Within ML-DFT-HSE06, amorphous Si41Mg36Sc23 oxide (remark: a learned potential made the glass) is found to have a predicted E$_{g}$ including tail states of 5.52 eV.